Estimates, from a fitted model

Columns: ML-estimated heat of formation [eV/atom]; ML-estimated linear thermal expansion coefficient [10⁻⁶/K]; ML-estimated thermal conductivity κ [W/(m K)]
RuGe3 = -0.20 11.2 3.94
LuMgF5 = -4.13 10.2 3.65
NaCaN (#62) = -0.54 19.1 4.26
Ba2AlAu2F13 = -2.71 21.5 1.02
RbAgPt4 = -0.09 10.9 24.1
ScBr3 = -1.99 23.6 1.70
Tb2Au5Cl21 = -0.97 26.2 0.91
Al5Sb3P2O20 = -2.62 6.4 5.5